Output of a DFT surrogate for materials that may not exist (not simulated directly):

We ran ML-r2SCAN meta-GGA on BaCdPF (P4/nmm) (remark: without LO-TO splitting) and found that its highest optical phonon frequency at Γ is 288 cm⁻¹. When Ba₈BiAs₇Pt₈ (P4/mmm, no. 123) is calculated with ML-r2SCAN meta-GGA (remark: without LO-TO splitting), the highest optical phonon frequency at Γ is 229 cm⁻¹. We ran ML-r²SCAN+U on CoLa₃O₆ (Cmc2₁, no. 36) (remark: without LO-TO splitting) and found that its highest optical phonon frequency at Γ is 615 cm⁻¹. When CoLi₂SiO₄ (Pc, no. 7) is calculated with ML-r²SCAN+U (remark: without LO-TO splitting), the highest optical phonon frequency at Γ is 925 cm⁻¹. We ran ML-r2SCAN meta-GGA on TiFe2B3Sb2 (I4/mmm) (remark: without LO-TO splitting) and found that its highest optical phonon frequency at Γ is 832 cm⁻¹. When BaHf3P4 (P63/mmc) is calculated with ML-r2SCAN meta-GGA (remark: without LO-TO splitting), the highest optical phonon frequency at Γ is 363 cm⁻¹. When Co₃Mg₂Sr₃O₈ (Pc, no. 7) is calculated with ML-r2SCAN meta-GGA (remark: without LO-TO splitting), the highest optical phonon frequency at Γ is 661 cm⁻¹. When Ca₂Cd₂Te₃O (C2, no. 5) is calculated with ML-r²SCAN+rVV10 (remark: without LO-TO splitting), the highest optical phonon frequency at Γ is 439 cm⁻¹.